compound & method & remark & ΔE_form [eV per atom] \\
\hline
ScC glass (atomic ratio Sc:C = 45:55, density 2.617 g/cm³) & ML-r2SCAN+rVV10 & a learned potential made the glass & -0.22 \\
MgGeSbTe glass (atomic ratio Mg:Ge:Sb:Te = 18:3:11:68) & ML-r2SCAN+rVV10 & a learned potential made the glass & -0.21 \\
W14.5Bi13.9Ti2.5O69.2 glass & ML-r2SCAN+rVV10 & a learned potential made the glass & -2.05 \\
CaSe glass (atomic ratio Ca:Se = 8:92) & ML-r2SCAN+rVV10 & a learned potential made the glass & -0.06 \\